ordered Ge0.9Si0.1 (Imm2, orthorhombic), (031) face, from the bulk band edges / ML-r2SCAN / ionisation energy: 4.81 eV
Zn3Te2S (P3m1, trigonal), (0001) face, from the bulk band edges / ML-HSE06 / ionisation energy: 5.38 eV
Ba2Mn2As2O (C2/m, monoclinic), (11-2) face, from the bulk band edges / ML-r2SCAN / ionisation energy: 3.52 eV
CsYFeS3 (Cmcm, orthorhombic), (111) face, from the bulk band edges / ML-HSE06 / ionisation energy: 4.70 eV
Ca2ZnO3 (P-3m1, trigonal), (10-11) face, from the bulk band edges / ML-r2SCAN / ionisation energy: 4.45 eV
ordered ZnTe0.125Se0.25S0.625 (I-4, tetragonal), (101) face, from the bulk band edges / ML-HSE06 / ionisation energy: 6.46 eV
K2CuAsS4 (Fddd, orthorhombic), (010) face, from the bulk band edges / ML-r2SCAN / ionisation energy: 4.78 eV
Ti2ON2 (C2/m, monoclinic), (310) face, from the bulk band edges / ML-HSE06 / ionisation energy: 6.39 eV